Surrogate-model predictions

{"compound": "α-quartz SiO2", "system": "Br at an O site paired with a F interstitial", "method": "estimated HSE06", "remark": "shallow levels aren't counted", "ε(+1/0) − E_V [eV]": 0.67}